## A15 tungsten, isolated Sc impurity
ML-r²SCAN results
heat of solution from its element: 0.5 eV